Surrogate-model predictions for known or invented materials (not calculations):

With ML-r2SCAN0, we obtain for strontium iron oxide (Sr₃Fe₄O₉) (P-4c2, no. 116) a static relative permittivity of 17.
With ML-r2SCAN+rVV10, we obtain for ML ZrSe₂ in contact with Ni (111) a work of separation without relaxation of 1.3 J/m^2.
Calculations on a PbZrO₃/La₀.₅Bi₀.₅InO₃ heterostructure grown on SrTiO₃(001) with an ML model of a dielectric-dependent hybrid+SOC (remark: this method failed a lab check) yield a VBO (PbZrO₃ relative to La₀.₅Bi₀.₅InO₃) of 0.1 eV.
Calculations on Pr₂Si₂O₇(110) (P1, no. 1) (from the bulk band edges) with ML-DFT-r2SCAN (remark: 4f levels left out) yield a VBM depth below vacuum of 6.4 eV.
Calculations on Sr₄La₂VGe₆N₁₀O₇ (P4bm, no. 100) with ML-DFT-r2SCAN yield a modulus of rigidity of 55 GPa.
With ML-DFT-r2SCAN, we obtain for Tc solute in Au at 550 K a segregation free energy at grain boundaries (ΔF_seg) of -0.1 eV.
Calculations on MgNb2S4 (Pnnm) with ML-DFT-r2SCAN yield a static relative permittivity of 14.
With ML-DFT-r2SCAN, we obtain for barium aluminum boride (BaAlB₁₄) (Imma, no. 74) a bare plasma frequency ωpl of 2.4 eV.
With ML-DFT-r2SCAN, we obtain for MgAu (P4/mmm) a formation energy of -0.6 eV per atom.
With ML-DFT-r2SCAN, we obtain for the (110) surface of MgIrIn (P42/mnm) a work function of 3.9 eV.
With ML-DFT-r2SCAN, we obtain for C₈H₁₆N₄O₅ (P2₁, no. 4) a hole mass of 12 m_0.
Calculations on Ra₃TeS₂ (P-3m1, no. 164) with ML-DFT-HSE06 yield an ε∞ of 4.6.
Calculations on amorphous Zr0.6Si0.4O2 on monolayer MoSe2 with ML-r2SCAN with hybrid band edges (remark: a learned potential made the glass; this method failed a lab check) yield a CBO (Zr₀.₆Si₀.₄O₂ relative to MoSe₂) of 1.6 eV.
With ML-r2SCAN+rVV10, we obtain for Pnma CaSc2O4(101) on P21/c HfO2(10-1) (remark: this method failed a lab check) an ideal work of separation (W_sep) of 2.1 J/m^2.
Calculations on BaSr₃Ti₆C₁₈O₅₂ (P-1, no. 2) with ML-DFT-r2SCAN (remark: without LO-TO splitting) yield a top zone-centre optical mode of 1722 cm⁻¹.
With ML-r2SCAN+rVV10, we obtain for the (0001) surface of RbZnAs (P63/mmc) a specific surface energy of 0.5 J/m^2.
Calculations on the (101) surface plane of barium gallium selenide (Ba₃GaSe₅) (I4/mcm, no. 140) with an ML model of the study of adsorption in HSE06+D4 (starting from r2SCAN's structures) yield an energy of adsorption of hydrogen from D4-corrected HSE06 of -1.1 eV.
With ML-r2SCAN+rVV10, we obtain for rhombohedral Al₂O₃ (11-23) on monoclinic MoTe₂ (001) (remark: this method failed a lab check) an ideal work of separation (W_sep) of 0.5 J/m^2.
Calculations on barium zirconium ruthenium oxide (Ba₄ZrRu₂O₁₀) (Cmc2₁, no. 36) with ML-DFT-r2SCAN yield an estimated band gap Eg of 0.3 eV.
With ML-DFT-r2SCAN, we obtain for Sc₇ZnIn₇GeO₂₄ (C2, no. 5) (temperature: 300) an average LTC at 300 K excluding isotope scattering, from r2SCAN Boltzmann transport calculations of 7 W/m-K.
With ML-DFT-r2SCAN, we obtain for Ba3SnP4 (Pnma) a bulk modulus B0 of 40 GPa.
With ML-DFT-r2SCAN, we obtain for Ba₃Ge₆Ir₉Au₂ (P6/mmm, no. 191) a bare plasma frequency ωpl of 3.7 eV.
Calculations on aluminum manganese rhodium oxide (Al₂MnRhO₆) (P2₁/c, no. 14) with ML-PBEsol+U (remark: without LO-TO splitting) yield a top zone-centre optical mode of 767 cm⁻¹.
With ML-RPBE, we obtain for the (11-23) surface plane of chromium platinum sulfide (CrPt₅S₁₂) (R3m, no. 160) an energy of adsorption of CO (GGA-RPBE) of -0.9 eV.